Properties predicted by machine learning for materials that may not exist.

Formula, Theory, Remark, E [GPa]
amorphous Ta₇₂Fe₂₈, ML-r²SCAN, a learned potential made the glass; the modulus is about 15% above a fully relaxed glass's, 141
amorphous Al₀.₅₈Hf₀.₂₅Si₀.₁₇O₁.₃₉₇N₀.₂₀₉, ML-r2SCAN+rVV10, a learned potential made the glass, 148